# Surrogate-model predictions

Calculations on SnCo2V8 (space group C2/m) with ML-r2SCAN yield a magnetization of 0.03 T. Calculations on GaV2Lu3Sm9 (space group Cmcm) with ML-r2SCAN (remark: 4f moments left out) yield a magnetization of 0.00 T. With ML-r2SCAN+U, we obtain for Fe4BP4O17 (space group P21/m) a magnetization of 0.01 T. Calculations on Ru5Zr4Hf (space group P4/mmm) with ML-r2SCAN yield a magnetization of 0.02 T. Calculations on PdFe6Al3 (space group P1) with ML-r2SCAN yield a magnetization of 1.39 T. Calculations on Mn5SeGe6 (space group P2/m) with ML-r2SCAN yield a magnetization of 0.27 T. With ML-HSEsol, we obtain for VBa2Np5Br16 (space group Cm) a magnetization of 0.25 T. With ML-r2SCAN+U, we obtain for TcCuLaNaO6 (space group P3m1) a magnetization of 0.01 T.